Output of a DFT surrogate for known or invented materials (not first-principles results):

With ML-r2SCAN+U, we obtain for Ba7O8 [P-1] an elastic constant (C33) of 108 GPa.

Calculations on tetragonal ordered LaNi2Ga1.5Al0.5 [No. 115] with ML-r2SCAN yield an elastic constant (C33) of 124 GPa.

Calculations on tetragonal Zr8Co4Cu3Si3Ni12 [No. 123] with ML-r2SCAN yield an elastic constant (C33) of 254 GPa.

Calculations on triclinic Ag2RuLa8C [No. 2] with ML-r2SCAN yield an elastic constant (C33) of 55 GPa.

With ML-r2SCAN, we obtain for hexagonal AlSc6Sb2 [No. 189] an elastic constant (C33) of 106 GPa.

With ML-r2SCAN+rVV10, we obtain for RbAmSe4 [P4/nbm] an elastic constant (C33) of 42 GPa.

With ML-r2SCAN, we obtain for TiSnBi [Fddd] an elastic constant (C33) of 141 GPa.

Calculations on Tm6Mn6AlZn3Si2 [P-62m] with ML-r2SCAN yield an elastic constant (C33) of 126 GPa.

With ML-r2SCAN, we obtain for MoNi2Al [I4/mmm] an elastic constant (C33) of 293 GPa.

With ML-r2SCAN, we obtain for La6Co2Ga [Immm] an elastic constant (C33) of 60 GPa.

Calculations on orthorhombic Tb3Fe6B6Pt2 [No. 65] with ML-r2SCAN yield an elastic constant (C33) of 266 GPa.

Calculations on Ba3Ca9Al4Zn2 [Imma] with ML-r2SCAN yield an elastic constant (C33) of 41 GPa.

With ML-r2SCAN, we obtain for MoWCo6 [P-6m2] an elastic constant (C33) of 478 GPa.

Calculations on tetragonal In8Ba [No. 139] with ML-r2SCAN yield an elastic constant (C33) of 46 GPa.

With ML-r2SCAN, we obtain for hexagonal Tm5Ge3C [No. 193] an elastic constant (C33) of 130 GPa.

With ML-r2SCAN, we obtain for trigonal NbCs2F6 [No. 164] an elastic constant (C33) of 46 GPa.

Calculations on orthorhombic Ir2V3Fe3 [No. 25] with ML-r2SCAN yield an elastic constant (C33) of 365 GPa.

With ML-r2SCAN, we obtain for Ca3Pt2Al7 [R-3m] an elastic constant (C33) of 163 GPa.

With ML-r2SCAN+U, we obtain for monoclinic C2H8N2O7V2Zn2 [No. 4] an elastic constant (C33) of 72 GPa.

Calculations on tetragonal Sn12H22SrO14 [No. 99] with ML-r2SCAN+rVV10 yield an elastic constant (C33) of 42 GPa.

Calculations on LaZr3In4 [P4/mmm] with ML-r2SCAN yield an elastic constant (C33) of 116 GPa.

Calculations on tetragonal Ag5Co4VTa3Zr [No. 139] with ML-r2SCAN yield an elastic constant (C33) of 201 GPa.

Calculations on orthorhombic LaCe3Cu3Si8Au [No. 25] with ML-r2SCAN yield an elastic constant (C33) of 171 GPa.

With ML-r2SCAN, we obtain for tetragonal ordered Y4Sn0.5Ge2.5 [No. 82] an elastic constant (C33) of 132 GPa.

Calculations on monoclinic Mo5Fe2Th4N12 [No. 6] with ML-r2SCAN yield an elastic constant (C33) of 394 GPa.

Calculations on Sr2CuVO6 [P21/m] with ML-r2SCAN+U yield an elastic constant (C33) of 177 GPa.

With ML-r2SCAN, we obtain for rhombohedral PtCdCl6 [No. 148] an elastic constant (C33) of 36 GPa.

Calculations on tetragonal Lu2TaMg [No. 123] with ML-r2SCAN yield an elastic constant (C33) of 74 GPa.

Calculations on hexagonal SnAuYb [No. 186] with ML-r2SCAN yield an elastic constant (C33) of 92 GPa.

With ML-r2SCAN, we obtain for orthorhombic CrCeGe2 [No. 63] an elastic constant (C33) of 134 GPa.

With ML-r2SCAN, we obtain for tetragonal AlPt5V4 [No. 123] an elastic constant (C33) of 371 GPa.

Calculations on Mg4AgPb3 [P4/mmm] with ML-r2SCAN yield an elastic constant (C33) of 57 GPa.